Hf2TcOs [Fm-3m] | ML-HSE06 with spin-orbit coupling | estimated band gap: 0.0 eV
AlF6Sc [P312] | ML-PBE0 | estimated band gap: 10.2 eV
AlGaSrTe4 [P4/nbm] | ML-HSE06 | estimated band gap: 1.5 eV
AuIrS2 [R-3m] | ML-HSE06 | estimated band gap: 2.0 eV
Cu12K3RbTe8 [Pm] | ML-HSE06 | estimated band gap: 0.8 eV
Ga7InMg4O16 [Pm] | ML-HSE06 | estimated band gap: 4.3 eV
BaO8Ta2Zr [P-3m1] | ML-HSE06 | estimated band gap: 5.8 eV
Zn3InAlSe6 [R3] | ML-HSE06 | estimated band gap: 2.3 eV
AlCaLaO4 [Pnma] | ML-HSE06 | estimated band gap: 5.3 eV
PbTe4Y2 [R-3m] | ML-HSE06 | estimated band gap: 1.7 eV
AgBr4In [I-4] | ML-HSE06 | estimated band gap: 3.2 eV
MnO5Sr3 [C2/c] | ML-HSE06 | estimated band gap: 3.3 eV
Al2CoCu3F14 [P63] | ML-HSE06 | estimated band gap: 3.5 eV
SnTe4Zn3 [P-43m] | ML-GW (G0W0@HSE06) | estimated band gap: 1.1 eV
RbLuSe2 [R-3m] | ML-GW (G0W0@HSE06) | estimated band gap: 3.7 eV
Ag3Bi3La2Sn [Fm-3m] | ML-HSE06 | estimated band gap: 0.0 eV